Surrogate-model predictions

kagome CoSn (202̄1) on top of tetragonal titanium aluminide (101)
functional: estimated r2SCAN+rVV10
ideal work of separation (W_sep): 3.1 J/m^2

hexagonal InGaO₃ (101̄2) on top of orthorhombic Ag₂GeS₃ (100)
functional: estimated r2SCAN+rVV10
ideal work of separation (W_sep): 0.5 J/m^2

P63/mmc Zr(10-11) on P42/ncm AuI(001)
functional: estimated r2SCAN+rVV10
remark: this method failed a lab check: work of separation
ideal work of separation (W_sep): 1.8 J/m^2

hexagonal tantalum diboride (101̄1) on top of cubic gallium antimonide (111)B
functional: estimated r2SCAN+rVV10
remark: this method failed a lab check: work of separation
ideal work of separation (W_sep): 1.3 J/m^2

R-3 MgTiO3(0001) on Fd-3m ZnCr2O4(100)
functional: estimated r2SCAN+rVV10
ideal work of separation (W_sep): 2.2 J/m^2

copper (001)/ruthenium diboride (210) (ruthenium diboride structure) interface
functional: estimated r2SCAN+rVV10
remark: this method has passed no lab check, and failed one on pairs that react
separation work: 3.2 J/m^2

L21 Co₂FeGa (100) on top of antifluorite lithium oxide (111)
functional: estimated r2SCAN+rVV10
remark: this method failed a lab check: work of separation
ideal work of separation (W_sep): 1 J/m^2

Cmcm BaPd(111) on P-6m2 WN(10-10)
functional: estimated r2SCAN+rVV10
ideal work of separation (W_sep): 1.6 J/m^2

silver (001)/TiO2-terminated barium titanate (001) (cubic perovskite structure) interface
functional: estimated r2SCAN+rVV10
remark: this method failed a lab check: a work of adhesion's change between two substrates
separation work: 1 J/m^2

rhombohedral ferric oxide (101̄1) on top of orthorhombic SrCaGe (100)
functional: estimated r2SCAN+rVV10
ideal work of separation (W_sep): 2.5 J/m^2

WC-type zirconium monotelluride (101̄1) on top of trigonal titanium ditelluride (0001)
functional: estimated r2SCAN+rVV10
ideal work of separation (W_sep): 1.3 J/m^2

cubic gallium arsenide (111)A on top of cubic cesium tellurium bromide (111)
functional: estimated r2SCAN+rVV10
ideal work of separation (W_sep): 0.4 J/m^2

orthorhombic nickel germanide (001) on top of hexagonal gallium nitride (112̄0)
functional: estimated r2SCAN+rVV10
remark: this method failed a lab check: work of separation
ideal work of separation (W_sep): 2 J/m^2

P-421m BaSe3(100) on R-3m BaGeF6(11-20)
functional: estimated r2SCAN+rVV10
ideal work of separation (W_sep): 0.3 J/m^2

trigonal platinum diselenide (0001) on top of tetragonal tin (101)
functional: estimated r2SCAN+rVV10
ideal work of separation (W_sep): 0.6 J/m^2

Pnma ZrGe(010) on I4/mmm SrGa4(101)
functional: estimated r2SCAN+rVV10
ideal work of separation (W_sep): 1.8 J/m^2

tetragonal barium peroxide (001) on top of tetragonal magnesium silicon arsenide (001)
functional: estimated r2SCAN+rVV10
ideal work of separation (W_sep): 0.4 J/m^2

tetragonal PdHg (101) on top of tetragonal tellurium dioxide (100)
functional: estimated r2SCAN+rVV10
remark: this method failed a lab check: work of separation
ideal work of separation (W_sep): 0.6 J/m^2

cubic TiW (110) [bcc (110)] on top of cubic beryllium selenide (110)
functional: estimated r2SCAN+rVV10
remark: this method failed a lab check: work of separation
ideal work of separation (W_sep): 2 J/m^2

bcc cesium (100) on top of hexagonal carbon (0001)
functional: estimated r2SCAN+rVV10
ideal work of separation (W_sep): 0.4 J/m^2

cubic TiRu (110) on top of cubic lead sulfide (110)
functional: estimated r2SCAN+rVV10
remark: this method failed a lab check: work of separation
ideal work of separation (W_sep): 2.4 J/m^2

monoclinic hafnium tritelluride (001) on top of cubic silicon (100)
functional: estimated r2SCAN+rVV10
remark: this method failed a lab check: work of separation
ideal work of separation (W_sep): 0.9 J/m^2

orthorhombic indium phosphate (011) on top of cubic barium selenide (100)
functional: estimated r2SCAN+rVV10
ideal work of separation (W_sep): 0.9 J/m^2

tetragonal boron arsenate (100) on top of orthorhombic silver metasilicate (010)
functional: estimated r2SCAN+rVV10
ideal work of separation (W_sep): 0.7 J/m^2